# Values estimated by a neural network for known or invented materials

melt-quenched amorphous Te0.57Y0.3Si0.13 by ML-r2SCAN with HSE06's shift (remark: a learned potential made the glass; this method failed a lab check) => estimated Tauc optical gap 1.56 eV
melt-quenched amorphous W0.76Ta0.12Zn0.12O2.7 by ML-r2SCAN with HSE06's shift (remark: a learned potential made the glass; this method failed a lab check) => estimated Tauc optical gap 4.09 eV
amorphous In57Si28Fe15 oxide by ML-r2SCAN with HSE06's shift (remark: a learned potential made the glass; this method failed a lab check) => estimated Tauc optical gap 3.20 eV
amorphous N68Si32 oxide by ML-r2SCAN with HSE06's shift (remark: a learned potential made the glass; this method failed a lab check) => estimated Tauc optical gap 4.61 eV
melt-quenched amorphous Y0.52B0.48O1.5 by ML-r2SCAN with HSE06's shift (remark: a learned potential made the glass; this method failed a lab check) => estimated Tauc optical gap 6.24 eV
melt-quenched amorphous strontium niobium aluminum oxynitride (Nb/(Sr+Nb+Al) = 0.3, Al/(Sr+Nb+Al) = 0.04, N/(N+O) = 0.44) by ML-r2SCAN with HSE06's shift (remark: a learned potential made the glass; this method failed a lab check) => estimated Tauc optical gap 3.33 eV
amorphous Al53Ti29Si18 oxynitride with 50% N by ML-r2SCAN with HSE06's shift (remark: a learned potential made the glass; this method failed a lab check) => estimated Tauc optical gap 3.47 eV
melt-quenched amorphous Se-S (50 at.% S, balance Se) by ML-r2SCAN with HSE06's shift (remark: a learned potential made the glass; this method failed a lab check) => estimated Tauc optical gap 1.77 eV
amorphous Hf81Zr19 oxynitride with 6% N by ML-r2SCAN with HSE06's shift (remark: a learned potential made the glass; this method failed a lab check) => estimated Tauc optical gap 4.46 eV
amorphous Mo60B33Ba7 oxynitride with 19% N by ML-r2SCAN with HSE06's shift (remark: a learned potential made the glass; this method failed a lab check) => estimated Tauc optical gap 3.52 eV
melt-quenched amorphous In0.93W0.04Ga0.03O1.56 by ML-r2SCAN with HSE06's shift (remark: a learned potential made the glass; this method failed a lab check) => estimated Tauc optical gap 2.30 eV
melt-quenched amorphous Bi0.87B0.13Ox by ML-r2SCAN with HSE06's shift (remark: a learned potential made the glass; this method failed a lab check) => estimated Tauc optical gap 3.12 eV
amorphous Zr54Hf24Ni22 oxide by ML-r2SCAN with HSE06's shift (remark: a learned potential made the glass; this method failed a lab check) => estimated Tauc optical gap 4.81 eV
melt-quenched amorphous Al0.39Si0.36Pb0.2B0.05O1.58 by ML-r2SCAN with HSE06's shift (remark: a learned potential made the glass; this method failed a lab check) => estimated Tauc optical gap 4.71 eV
melt-quenched amorphous Hf0.7Al0.16Si0.08Zr0.06O1.92 by ML-r2SCAN with HSE06's shift (remark: a learned potential made the glass; this method failed a lab check) => estimated Tauc optical gap 5.54 eV
amorphous Al37Mg35Si28 oxide by ML-r2SCAN with HSE06's shift (remark: a learned potential made the glass; this method failed a lab check) => estimated Tauc optical gap 5.60 eV
amorphous Al75Zn10B10Ba5 oxide by ML-r2SCAN with HSE06's shift (remark: a learned potential made the glass; this method failed a lab check) => estimated Tauc optical gap 5.11 eV
melt-quenched amorphous Te-Sn (25 at.% Sn, balance Te) by ML-r2SCAN with HSE06's shift (remark: a learned potential made the glass; this method failed a lab check) => estimated Tauc optical gap 0.29 eV
amorphous Zr64Co28Al8 oxide by ML-r2SCAN with HSE06's shift (remark: a learned potential made the glass; this method failed a lab check) => estimated Tauc optical gap 4.37 eV
melt-quenched amorphous silicon aluminum oxynitride (Al/(Si+Al) = 0.32, N/(N+O) = 0.12) by ML-r2SCAN with HSE06's shift (remark: a learned potential made the glass; this method failed a lab check) => estimated Tauc optical gap 6.08 eV
amorphous Si92La8 oxynitride with 8% N by ML-r2SCAN with HSE06's shift (remark: a learned potential made the glass; this method failed a lab check) => estimated Tauc optical gap 6.14 eV
melt-quenched amorphous magnesium tungsten strontium oxynitride (W/(Mg+W+Sr) = 0.4, Sr/(Mg+W+Sr) = 0.11, N/(N+O) = 0.06) by ML-r2SCAN with HSE06's shift (remark: a learned potential made the glass; this method failed a lab check) => estimated Tauc optical gap 4.30 eV
melt-quenched amorphous Nb0.53Zr0.19W0.2Mg0.08O2.39 by ML-r2SCAN with HSE06's shift (remark: a learned potential made the glass; this method failed a lab check) => estimated Tauc optical gap 4.15 eV
melt-quenched amorphous Hf0.5Al0.41Si0.09O1.79 by ML-r2SCAN with HSE06's shift (remark: a learned potential made the glass; this method failed a lab check) => estimated Tauc optical gap 5.77 eV